Estimates, from a fitted model

For each compound: ML-estimated thermal conductivity λ [W/(cm K)]; ML-estimated formation enthalpy [eV/atom]; ML-estimated atomic volume Ω [Å³/atom]
FeCo₀.₄Sn₁.₆S₄: 0.0143 -0.53 20.4
Ti0.7Y0.3O1.926: 0.0290 -3.49 11.49
Na₂Au(BrO₃)₅: 0.0123 -0.29 15.31
CeBe₃P₃: 0.072 -0.82 15.84
Mn3Se4: 0.0152 -0.67 20.8
Sm2Ti2S7: 0.0084 -1.87 20.2
Ti₅Ga₂Sb₆: 0.119 -0.54 20.4
Ca₂MgO₃: 0.112 -3.21 12.34
Sn2PtSe3: 0.0188 -0.52 24.2
LaCo₆BrO₇: 0.0260 -1.69 12.74
Ba₄NdB₃O₁₀: 0.0143 -3.18 15.49
EuCu₆P₄ClO₁₇: 0.0281 -1.97 11.95
Ag₂SrSnS₄ (I4̄2m): 0.0065 -0.86 23.6
K₈IrO₆: 0.0176 -1.40 19.81
RbY(WO4)2: 0.0281 -2.71 13.50
Zr₀.₂₄Hf₂.₇₆Ni₃Sb₄ (I4̄3d): 0.0268 -0.67 18.40